Approximate values: calculated results with some random noise added.

The (+2/+1) thermodynamic transition level above the valence band edge obtained with approximate PBE0 for the Mg_Zr–Ti_Zr center in baddeleyite (ZrO₂) (remark: the host may rearrange around Mg_Zr–Ti_Zr(+2); the host may rearrange around Mg_Zr–Ti_Zr(+1)) is 1.3 eV.
The approximate DFT (r2SCAN) number for the E_a for diffusion of Va_Nb-mediated Ge_Nb diffusion in Nb is about 3.29 eV.
Note on Te-doped Cu at 800 K: grain boundary segregation energy for the lowest-energy site with approximate DFT (r2SCAN) is about -1.0 eV.
For hexagonal MoTe₂(0001) covered by hexagonal Sc₂O₂S(0001), the electron barrier from MoTe₂ into Sc₂O₂S at the approximate r2SCAN+rVV10 with HSE06 band edges level of theory is about 0.89 eV.
The approximate DFT (r2SCAN) data give the interfacial segregation energy relative to bulk Al₀.₂₅Ga₀.₇₅As for a substitutional Zn impurity (Al or Ga site) at the Al₀.₂₅Ga₀.₇₅As/GaAs(001) interface (1.56×10¹⁴/cm²) as about 0.0 eV.
The interfacial segregation energy relative to bulk In₀.₅Al₀.₅As for Se substituting for As at the In₀.₅Al₀.₅As/In₀.₅Ga₀.₅As(001) heterointerface (1.44×10¹⁴/cm²), according to approximate DFT (r2SCAN), is -0.12 eV.
The short answer is that the approximate DFT (r2SCAN) E_a for diffusion for W migration by the vacancy mechanism in Al (Fm-3m, fcc, on Al's site, paired with a vacancy of Al) is about 3.14 eV.
The predicted (+3/+2) thermodynamic transition level above the valence band edge for the N_O–N_O center in α-Al₂O₃ (#167) (remark: the host may rearrange around N_O–N_O(+3)), using approximate hybrid DFT (HSE06), is about 1.1 eV.
The approximate r2SCAN (Ansatz, unrelaxed) value of the segregation energy E_seg from the bulk for Si-site Ga at the junction of amorphous Ti₀.₃₃(Si,Ge)0.67 with Si₀.₅Ge₀.₅ (sample no. 2, layer 1, site no. 1, local environment: 2 Ge, 2 Si) is -0.17 eV.
The entry for LaOI on YOI (remark: this method failed a lab check: barrier for holes) records the approximate r2SCAN+rVV10 with HSE06 band edges hole barrier from YOI into LaOI as about 0.36 eV.
As for S-doped Ag at 500 K, the grain boundary segregation energy for the lowest-energy site with approximate DFT (r2SCAN) comes out at about -0.70 eV.
The segregation energy E_seg from the bulk obtained with approximate r2SCAN (VASP, relaxed) for Si-site As at the junction of amorphous Ti₀.₅₀(Si,Ge)0.50 with Si₀.₅Ge₀.₅ (sample no. 12, layer 2, site no. 2, local environment: 2 Ge, 2 Si) is about -0.8 eV.
Result for N on O's site next to Na on Zn's site in wurtzite ZnO (P63mc) (remark: at or just beyond a band edge in HSE06), approximate hybrid DFT (HSE06) level, (-1/-2) thermodynamic transition level below the conduction band edge: about 0.0 eV.
For the Ti_Si–Va_Si center in 4H-SiC (remark: Ti_Si–v_Si can rearrange into a lower defect), the (-2/-3) thermodynamic transition level below the conduction band edge at the approximate hybrid DFT (HSE06) level of theory is 0.76 eV.
For the InAs/InₓAl₁₋ₓAs (x = 0.8125) heterojunction (substrate: InAs(001)), we find the approximate HSE06 + spin-orbit coupling hole barrier from InAs into In₀.₈₁₂₅Al₀.₁₈₇₅As to be 0.21 eV.
The short answer is that the approximate DFT (r2SCAN) partition energy in Si₀.₅Ge₀.₅ relative to Si for an interfacial Pb_Ge or Pb_Si defect in the Si₀.₅Ge₀.₅/Si(001) heterostructure (1.69×10¹⁴/cm²) (remark: the alloy is an ordered stand-in) is 0.0 eV.
For the ZnS₁₋ₓTeₓ (x = 0.1875)/Hg₀.₁₈₇₅Zn₀.₆₈₇₅Cd₀.₁₂₅S heterojunction (substrate: GaAs(001)), the electron barrier from ZnS₀.₈₁₂₅Te₀.₁₈₇₅ into Hg₀.₁₈₇₅Zn₀.₆₈₇₅Cd₀.₁₂₅S at the approximate HSE06 + spin-orbit coupling level of theory is -0.52 eV.
